Compound & Symmetry & Case & Theory & Result \\
\hline
orthorhombic Ge3Mo & Cmmm & - & ML-r2SCAN meta-GGA & absorption cross section per unit volume of a small sphere in water from 700 to 1350 nm 2.72 μm²/μm³ \\
tetragonal Sr2ZrTiO6 & I4/m & - & ML-r2SCAN shifted to the HSE06 gap & long-wavelength birefringence 0.0073 \\
tetragonal CeThCN & P4/mmm & - & ML-r2SCAN meta-GGA & cohesion energy 6.63 eV atom⁻¹ \\
trigonal Rb3NaMo2O8 & P-3m1 & - & ML-r2SCAN + spin-orbit coupling & E_g (r2SCAN+SOC) 5.02 eV \\
melilite-type Ba2ZnGe2O7 & - & 300 K & ML-r2SCAN meta-GGA & frequency at 50% cumulative lattice thermal conductivity 38.1 cm⁻¹ \\
orthorhombic Hf5Sc4Sn3 & Imma & neutral Sc vacancy defect, Sc-rich & ML-r2SCAN meta-GGA & unrelaxed E_form 1.63 eV \\
rhombohedral CsNa(BH4)2 & R-3m & - & ML-r2SCAN shifted to the HSE06 gap & birefringence Δn at 589 nm 0.0044 \\
orthorhombic CsBMnSe3 & Cmcm & - & ML-r2SCAN+rVV10 shifted to the HSE06 gap & reciprocal dispersive power 11.1 \\
cubic Ba3Zr2V2O4 & F-43m & - & ML-r2SCAN+rVV10 & hole DOS effective mass 4.6 m_0 \\
trigonal Mg2Ti5Zn2SbAu & P3 & - & ML-r2SCAN meta-GGA & root-mean-square Fermi velocity 2.10 ×10⁵ m/s \\
triclinic C2H13NO12Ba2U & P-1 & - & ML-r2SCAN+rVV10 & estimated smallest direct gap including spin–orbit coupling (SOC) 2.51 eV \\
Ti2TaTl & Cmcm & - & ML-r2SCAN meta-GGA & magnetization M 0.000 Bohr magnetons per atom \\
orthorhombic NiSc2O4 & Imma & - & ML-PBEsol+U & birefringence Δn 0.070 \\
hexagonal ZrIrBe & P-62m & - & ML-r2SCAN meta-GGA & Young's modulus E 157 GPa \\
orthorhombic Mg3Sb4 & Fdd2 & - & ML-r2SCAN+rVV10 shifted to the HSE06 gap & long-wavelength refractive index 3.95 \\
tetragonal ZnLa2Cr2O7 & I4/mmm & - & ML-r2SCAN+U shifted to the HSE06 gap & c-axis refractive index at 589 nm 2.22 \\
monoclinic CuPtTeO6 & C2/c & - & ML-r2SCAN meta-GGA & centroid of the phonon DOS 390 cm⁻¹ \\
tetragonal LaOs4Be4 & P42/n & - & ML-r2SCAN meta-GGA & estimated E_gap with SO coupling 0.00 eV \\
Nb2NiGe4Pt2Au3 & P4/mmm & - & ML-r2SCAN meta-GGA & SOC-corrected formation energy -0.21 eV atom⁻¹ \\
rhombohedral Mg3In8Hf & R3m & - & ML-r2SCAN meta-GGA & estimated E_gap with SO coupling 0.00 eV \\
tetragonal La2As & I4/mmm & - & ML-r2SCAN+rVV10 & density of states at the Fermi energy 0.88 per eV per atom \\
monoclinic Ca2SrAs2 & P21/c & - & ML-r2SCAN shifted to the HSE06 gap & direct absorption onset at α = 1 μm⁻¹ 2.12 eV \\
Fd-3m Si(100) on R-3c AlF3(11-20) & - & - & ML-r2SCAN+rVV10 with HSE06 band edges & conduction band offset (Si relative to AlF3) -2.11 eV \\
monoclinic MgTeO4 & P2/c & - & ML-r2SCAN meta-GGA & wavenumber of the most intense infrared band 561 cm⁻¹ \\